{"formula": "Fr2Hf5CuSe4S5", "sg": "Fddd", "xc": "ML-r²SCAN+rVV10", "magnetic moment [μB/atom]": 0.00}
{"formula": "Mg4Pd4Au5", "sg": "Cmmm", "xc": "ML-DFT (r2SCAN)", "magnetic moment [μB/atom]": 0.00}